At the ML-r2SCAN+rVV10 level, Ca2NiGe2Ir [No. 9] shows a density ρ of 7.0 g cm⁻³. According to ML-r2SCAN+rVV10, CdNiP7 [P1] has a bulk modulus of 76 GPa. At the ML-r²SCAN level, GaPd2Mo9 [No. 123] shows an interband part of Im ε(ω) at a photon energy of 1.25 eV of 55. At the ML-r2SCAN with HSE06 band edges level, a Ce atom occupying a Cd lattice site in CdSiAs2 [No. 122] (growth conditions giving the lowest defect formation energy) (remark: further charges may be stable) shows a ΔE_f(q = +1) with the Fermi energy at the VBM of 1.3 eV. At the ML-r2SCAN+U level, the (110) surface of Nd2MgMnO6 [No. 12] (remark: 4f levels left out) shows an estimated forbidden gap width at the crystal surface of 2.5 eV. At the ML-r²SCAN level, Cr3NaPu2O9 [No. 164] shows a m* of holes parallel to the (001) plane of 9 mₑ. According to ML-r²SCAN, Ga3Ag5 [P4/mmm] has a volume-normalised absorption cross-section of a small spherical particle in water over 700–1350 nm of 1.9 μm²/μm³. According to ML-r²SCAN, BaSrPt2O6 [Pmmn] has a band gap E_g neglecting spin-orbit coupling (r2SCAN) of 1.1 eV. According to ML-r2SCAN+U, Ag3Fe(PO4)2 [No. 12] has a largest on-site spin moment (sphere-integrated) of 4.1 Bohr magnetons. At the ML-r²SCAN level, Rb4CaUCr3O16 [No. 5] shows a minimal lattice thermal conductivity (k_min) of 0.58 W/(m K). At the ML-r²SCAN level, YFe2Al2Te [No. 123] shows a highest plasma frequency ω_p in any direction of 3.0 eV. At the ML-r2SCAN+rVV10 level, TiO(IO3)2 [No. 36] shows a largest gap in the vibrational density of states (VDOS) of 37 1/cm. According to ML-r²SCAN, MnZrTiIn [No. 47] has a Poisson coefficient of 0.29. According to ML-r²SCAN, Sc6Te5Zn [No. 65] has a root-mean-square Fermi velocity of 3.7 ×10⁵ m/s. At the ML-r²SCAN level, ZnGa [No. 8] shows a reflectance at 450 nm of 83 %. At the ML-r²SCAN level, YIr2Ga [Cm] shows a real part of the dielectric function at 633 nm of 0. According to ML-r2SCAN+rVV10, amorphous Si50Mg20Ti16Al14 oxide (remark: a learned potential made the glass) has a mean coordination of the cations of 4.4. According to ML-r2SCAN+U, Sr3Mn2SiO9 [No. 164] has a pressure derivative of the band gap of 34 meV/GPa. According to ML-r²SCAN, Hf3Pd2Pt2 [No. 65] has a reflectance at 450 nm of 42 %. At the ML-r2SCAN with spin–orbit coupling level, La2B6H4Se4S3 [No. 166] shows a linear spin-splitting coefficient for holes of 0.000 eV Å. According to ML-r2SCAN+rVV10, BiSrTe2 [No. 63] has a DOS at E_F with SOC of 0.22 per eV per atom. At the ML-r²SCAN level, Al4Cd [Imma] shows a minimum unscreened plasma energy over polarizations of 8.8 eV. At the ML-r2SCAN and r2SCAN+rVV10 level, BiCrS3 [No. 11] shows a real part of the refractive index of 3.3. According to ML-r²SCAN, Sr3La3PtRh [No. 194] has an interband part of Im ε(ω) at a photon energy of 5 eV of 3.9.